These calculated values have been blurred a little, so none is exact.

The electron barrier from the first layer into the second obtained with approximate HSE06 with spin–orbit coupling for the In0.5Ga0.5As/In0.5625Al0.1875Ga0.25As heterojunction on InP(001) is about 0.0 eV.
For the LaInO3/CaZrO3 heterojunction on LaInO3(001) (remark: this method failed a lab check: barrier for electrons), we find the approximate dielectric-dependent hybrid with spin–orbit coupling electron barrier from the first layer into the second to be 0.4 eV.
For K0.5Ag0.5NbO3/KTa0.5Nb0.5O3 on KTa0.5Nb0.5O3(001) (remark: this method failed a lab check: barrier for electrons), the electron barrier from the first layer into the second at the approximate dielectric-dependent hybrid with spin–orbit coupling level of theory is about 0.15 eV.
Evaluating the electron barrier from the first layer into the second for the Hg0.25Zn0.5625Cd0.1875S0.5625Se0.25Te0.1875/Zn0.6875Mg0.3125Se heterojunction on GaAs(001) with approximate HSE06 with spin–orbit coupling gives 0.6 eV.
Question: For the MgS0.875Te0.125/Cd0.875Mg0.125S0.8125Te0.1875 heterojunction on InP(001), what is the electron barrier from the first layer into the second in approximate HSE06 with spin–orbit coupling? Answer: about -1.4 eV.
For PbTiO3/Ba0.5Pb0.5TiO3 on PbTiO3(001) (remark: this method failed a lab check: barrier for electrons), the approximate dielectric-dependent hybrid with spin–orbit coupling electron barrier from the first layer into the second is 0.3 eV.
In this work, the electron barrier from the first layer into the second for the Ge/Si0.46875Ge0.40625Sn0.125 heterojunction on Ge(110) at the approximate HSE06 with spin–orbit coupling level is about -0.2 eV.
Q: What is the approximate HSE06 with spin–orbit coupling electron barrier from the first layer into the second for Al0.625Ga0.375P/Al0.125Ga0.875P on GaP(110)? A: about 0.55 eV.
For β-AlGaO3/β-Ga2O3 on β-Ga2O3(010), approximate dielectric-dependent hybrid with spin–orbit coupling gives the electron barrier from the first layer into the second as -1.08 eV.
Note that the approximate HSE06 with spin–orbit coupling electron barrier from the first layer into the second for the Al0.375Ga0.625P0.0625Sb0.9375/CdSe heterojunction on InAs(110) (remark: this method failed a lab check: barrier for electrons) is -0.83 eV.
Q: What is the approximate HSE06 with spin–orbit coupling electron barrier from the first layer into the second for In0.4375Ga0.5625P/Ge on Ge(110) (remark: this method failed a lab check: barrier for electrons)? A: about -0.22 eV.
